Surrogate-model predictions

surrogate HSE06 gives the C_Si-Nb_Si complex in 3C-SiC (remark: shallow levels aren't counted) a +1/0 ionization level above the VBM of 1.76 eV.

ML-estimated r2SCAN predicts that the As interstitial [+3] in Si2N2O [Cmc21] (orthorhombic) has a migration energy of 0.99 eV.

ML-predicted HSE06 predicts that substitutional Y on the Mg site adjacent to the Zr-on-Mg substitution in rock-salt MgO has a binding energy when E_F lies at the conduction band's bottom of 0.95 eV.

ML-estimated HSE06 predicts that one Cu atom in an interstitial position with the Zn interstitial as its nearest neighbour in wurtzite ZnO [P63mc] (remark: shallow levels aren't counted) has a thermodynamic +3/+1 level above the valence band of 2.25 eV.

ML-estimated HSE06 gives Na at an interstitial site with C on the Hf sublattice as its nearest neighbour in HfO2 [Pca21] a neutral complex dissociation energy of 2.6 eV.

estimated HSE06 gives substitutional As on the Al site and the Ca-on-Al substitution on neighbouring sites in α-Al2O3 a neutral complex dissociation energy of 3.5 eV.

ML-estimated HSE06 gives Co migration by the interstitial mechanism in BN [F-43m] (zinc-blende, charge +1) a migration barrier of 1.35 eV.

ML-estimated HSE06 gives a nearest-neighbor pair of a vacancy on the oxygen site and tin at a scandium site in C-type Sc2O3 (remark: shallow levels aren't counted) a location of ε(+1/0) above the valence band edge of 4.46 eV.

ML-HSE06 predicts that one F atom in place of a host Si atom paired with an interstitial F atom at nearest-neighbour distance in diamond cubic Si has a binding energy, neutral complex from neutral partners of 3.1 eV.

ML-estimated HSE06 predicts that Cl on O's site next to Mn on Zr's site in monoclinic ZrO2 has a charge-neutral pair binding energy of 3.92 eV.

ML-estimated HSE06 gives one Ca atom in place of a host Ga atom as a nearest neighbour of a single Ba atom replacing Zn in InGaZnO4 [P2/m] (an ordered alloy) a reaction energy gain for Ba_Zn(0) + Ca_Ga(0) → Ba_Zn–Ca_Ga(0) of 0.48 eV.

surrogate HSE06 predicts that Nb substituting for Ga directly beside a vacant N site in wurtzite GaN [P63mc] (remark: shallow levels aren't counted) has a transition level above valence band (0/-1) of 3.06 eV.